Surrogate-model predictions

{"formula": "C", "case": "vacancy-assisted Ba on C sites (with V_C) with charge +2, diamond-cubic", "xc": "ML-predicted r2SCAN", "migration enthalpy [eV]": 9.31}
{"formula": "YOF", "case": "S(i) carrying total charge -2, rhombohedral", "xc": "estimated HSE06", "migration barrier [eV]": 1.54}
{"formula": "Si2N2O", "sg": "Cmc21", "case": "Mn in interstitial configuration carrying total charge +1, orthorhombic", "xc": "ML-estimated r2SCAN", "hopping barrier for long-range diffusion [eV]": 0.37}
{"formula": "La2O3", "sg": "P-3m1", "case": "migration of interstitial Ta, hexagonal, charge 0", "xc": "estimated r2SCAN", "activation energy for migration [eV]": 1.29}
{"formula": "bulk 2H-MoS2", "case": "diffusing Cl interstitials with charge -1", "xc": "ML-predicted r2SCAN", "diffusion barrier [eV]": 1}
{"formula": "ZnSe", "case": "Zr on Zn moving with a neighbouring V_Zn, q = 0, zinc-blende", "xc": "estimated r2SCAN", "energy barrier for diffusion (excluding formation) [eV]": 1.62}
{"formula": "TaC", "sg": "Fm-3m", "case": "Cd_Ta + V_Ta complex, rock-salt", "xc": "surrogate r2SCAN", "migration barrier [eV]": 4.56}
{"formula": "MgO", "sg": "Fm-3m", "case": "Cl(i)(+3), rock-salt", "xc": "estimated r2SCAN", "migration barrier [eV]": 1.39}
{"formula": "HfO2", "case": "C interstitial in charge state +2, monoclinic", "xc": "estimated HSE06", "energy barrier for diffusion (excluding formation) [eV]": 1.77}
{"formula": "CdTe", "case": "Pd interstitial in charge state 0, zinc-blende", "xc": "ML-predicted r2SCAN", "rate-limiting migration barrier [eV]": 0.46}
{"formula": "GaN", "sg": "P63mc", "case": "N-site As with an adjacent N vacancy [+3], wurtzite", "xc": "ML-HSE06", "kinetic barrier to long-range diffusion [eV]": 3.26}
{"formula": "ZnO", "case": "F_i carrying total charge +1, wurtzite", "xc": "ML-r2SCAN", "kinetic barrier to long-range diffusion [eV]": 1.23}
{"formula": "SrTiO3", "sg": "I4/mcm", "case": "Ni migration by the interstitial mechanism, tetragonal, charge +1", "xc": "ML-HSE06", "hopping barrier for long-range diffusion [eV]": 1.7}
{"formula": "SiC", "sg": "F-43m", "case": "vacancy-mediated Mg diffusion, 3C, on Si's site, paired with a vacancy of Si, charge +2", "xc": "surrogate r2SCAN", "hopping barrier for long-range diffusion [eV]": 5.31}
{"formula": "BeO", "sg": "P63mc", "case": "+5 state of As on interstitial sites, wurtzite", "xc": "ML-r2SCAN", "kinetic barrier to long-range diffusion [eV]": 3.63}
{"formula": "Y2O3", "sg": "Ia-3", "case": "Pd in interstitial configuration carrying total charge +3, bixbyite", "xc": "estimated r2SCAN", "long-range migration barrier [eV]": 1.58}